Surrogate-model predictions

zinc-blende GaAs (F-43m), Cl on As's site next to Si on As's site by ML-estimated HSE06 hybrid DFT (remark: shallow levels aren't counted) → E(−1/+1) - E_VBM 1.21 eV